formula & space group & theory & result \\
\hline
Co4GeSi & P3m1 & ML-r²SCAN & shear modulus 81 GPa \\
PdHg$_2$CuSc$_2$La$_2$ & P4/mmm & ML-r²SCAN & ħω_p 4.11 eV \\
Ta$_2$Be$_2$O$_7$ & C2/c & ML-HSE06 & optical dielectric constant 3.74 \\
PbCd$_4$MgI$_4$Br$_8$ & P2$_1$ & ML-r2SCAN+rVV10 & m$_h$ 1.94 m_e \\